Learned estimates of DFT results (not first-principles results)

ML-r2SCAN run on Cs6V3As4Se2S3 in P3, No. 143, for T = 300 K finished: median speed (heat carriers) = 1.31 km/s